{"formula": "Li10Bi4Te3", "sg": "P4/mmm", "case": "(110) face", "xc": "an ML model of the study of adsorption in HSE06+D4 (starting from r2SCAN's structures)", "adsorption energy of O by HSE06+D4 [eV]": -0.3}
{"formula": "KGaAs2O7", "sg": "Pm", "xc": "ML-r2SCAN", "remark": "without LO-TO splitting", "highest zone-center phonon [cm⁻¹]": 979}